Estimated by a model fitted to DFT

formula; method; remark; result
Fm-3m Au(110) on C2/c ZrMo2O8(001); ML-estimated r2SCAN+rVV10; this method failed a lab check: work of separation; interface separation energy 0.56 J/m2
Cu(111) on LaInO3(100) (orthorhombic perovskite structure); ML-estimated r2SCAN+rVV10; this method failed a lab check: a work of adhesion's change between two substrates; work of interfacial separation per unit area 1.27 J/m2
Sn(100) coating on CaMoO4(112); ML-estimated r2SCAN+rVV10; this method failed a lab check: a work of adhesion's change between two substrates; work of interfacial separation per unit area 0.4 J/m2
Pm-3m ScPd3(111) on F-43m SiGe(110); ML-estimated r2SCAN+rVV10; this method failed a lab check: work of separation; interface separation energy 2.9 J/m2
Pm-3m ZrRu(111) on Pnnm InS(010); ML-estimated r2SCAN+rVV10; this method failed a lab check: work of separation; interface separation energy 3.21 J/m2
cubic Cu(100)/orthorhombic Sr2SnS4(100); ML-estimated r2SCAN+rVV10; this method failed a lab check: work of separation; interface separation energy 0.98 J/m2
cubic Pt(111)/hexagonal Zr(10-11); ML-estimated r2SCAN+rVV10; -; interface separation energy 5.69 J/m2
hexagonal LaGa2(10-12)/hexagonal Ru2B3(10-10); ML-estimated r2SCAN+rVV10; -; interface separation energy 2.64 J/m2
cubic YbPd(111)/tetragonal MnPt(101); ML-estimated r2SCAN+rVV10; -; interface separation energy 2.79 J/m2
tetragonal Mo2N(100)/orthorhombic KAuO2(011); ML-estimated r2SCAN+rVV10; this method failed a lab check: work of separation; interface separation energy 2.06 J/m2
hexagonal MnAs(10-10)/hexagonal LaGa2(10-12); ML-estimated r2SCAN+rVV10; -; interface separation energy 1.7 J/m2
tetragonal In(001)/rhombohedral Th3N4(0001); ML-estimated r2SCAN+rVV10; this method failed a lab check: work of separation; interface separation energy 0.84 J/m2
tetragonal ThOSe(001)/monoclinic NdB3O6(10-1); ML-estimated r2SCAN+rVV10; -; interface separation energy 0.39 J/m2
Al3Sc(111) coating on MoC(10−10); ML-estimated r2SCAN+rVV10; this method has passed no lab check, and failed one on pairs that react; work of interfacial separation per unit area 3.64 J/m2
cubic BaMoO3(110)/cubic ScNi2(110); ML-estimated r2SCAN+rVV10; -; interface separation energy 2.16 J/m2
hexagonal Co(0001)/tetragonal Pr2O2Te(103); ML-estimated r2SCAN+rVV10; this method failed a lab check: work of separation; interface separation energy 1.71 J/m2
SnSe(010) [Cmcm]/tetragonal ZrGeO4(001); ML-estimated r2SCAN+rVV10; -; interface separation energy 0.35 J/m2
trigonal Nd2O3(0001)/rhombohedral RbLuS2(0001); ML-estimated r2SCAN+rVV10; -; interface separation energy 0.24 J/m2
Ibam V6Si5(010) on Cmcm BaPd(010); ML-estimated r2SCAN+rVV10; -; interface separation energy 1.5 J/m2
cubic Nb(110)/monoclinic LaTaO4(100); ML-estimated r2SCAN+rVV10; this method failed a lab check: work of separation; interface separation energy 1.54 J/m2
cubic TmAu(110)/TiSi2(021) [Cmcm]; ML-estimated r2SCAN+rVV10; -; interface separation energy 2.63 J/m2
cubic TaIr3(110)/orthorhombic Ru2Si(001); ML-estimated r2SCAN+rVV10; -; interface separation energy 6.14 J/m2
hexagonal Mg(10-10)/hexagonal Ti3AlC2(0001); ML-estimated r2SCAN+rVV10; -; interface separation energy 2.82 J/m2
cubic PtAl(100)/tetragonal HfO2(001); ML-estimated r2SCAN+rVV10; this method failed a lab check: work of separation; interface separation energy 1.8 J/m2
Fm-3m PbF2(111) on R-3m RbLaO2(0001); ML-estimated r2SCAN+rVV10; -; interface separation energy 0.22 J/m2
I4/m Hf5Te4(110) on Cmc21 Rb2Se3(010); ML-estimated r2SCAN+rVV10; this method failed a lab check: work of separation; interface separation energy 0.49 J/m2
cubic BaSnO3(110)/orthorhombic Sc2S3(001); ML-estimated r2SCAN+rVV10; -; interface separation energy 1.79 J/m2
monoclinic Nb6C5(11-1)/cubic Th(111); ML-estimated r2SCAN+rVV10; -; interface separation energy 3.45 J/m2
Pnma Ir2Si(100) on Pm-3n Nb3Sn(110); ML-estimated r2SCAN+rVV10; -; interface separation energy 5.59 J/m2
trigonal CaMg2N2(0001)/tetragonal LiOH(001); ML-estimated r2SCAN+rVV10; -; interface separation energy 0.59 J/m2
Fm-3m Al(110) on P6/mmm YGa2(11-20); ML-estimated r2SCAN+rVV10; -; interface separation energy 1.84 J/m2
cubic LaSn3(110)/cubic K2SnCl6(100); ML-estimated r2SCAN+rVV10; this method failed a lab check: work of separation; interface separation energy 0.72 J/m2